Surrogate-model predictions

ML-DFT-r2SCAN run on Nb6Ge3N [R3], neutral Ge vacancy, Ge-rich finished: E_form = 2.50 eV
ML-HSE06 + SOC run on In0.25Al0.0625Ga0.6875As/Ge heterojunction grown on GaAs(001) (remark: this method failed a lab check) finished: conduction band lineup (Ge measured from In0.25Al0.0625Ga0.6875As) = 0.16 eV